# Output of a DFT surrogate for real and hypothetical materials (not first-principles results)

We ran ML-r2SCAN meta-GGA on Bi-doped Co at 650 K and found that its free energy of grain boundary segregation is -1.06 eV.